Approximate values from a learned model for real and hypothetical materials

Calculations on MnPd4CuGa2 (P4/mmm) with ML-r2SCAN meta-GGA yield a predicted band gap of 0.00 eV. With ML-r²SCAN+rVV10, we obtain for K3AgMn2Cl9 (P-3m1) a predicted band gap of 0.00 eV. Calculations on AgV2Se4 (P3m1) with ML-r²SCAN+rVV10 yield a predicted band gap of 0.00 eV. With ML-r2SCAN meta-GGA, we obtain for KSm3Al9Cu4Sn3 (P4mm) (remark: 4f levels left out) a predicted band gap of 0.00 eV. With ML-r2SCAN meta-GGA, we obtain for Nb2Pt9Cu (P4/mmm) a predicted band gap of 0.00 eV. With ML-r²SCAN+U, we obtain for NiMnTi2S6 (R3) a predicted band gap of 0.49 eV. With ML-r2SCAN meta-GGA, we obtain for Lu3Mg2In11Sn2N18 (P3) a predicted band gap of 0.51 eV. Calculations on MoBTe3 (P-3m1) with ML-TASK yield a predicted band gap of 1.16 eV.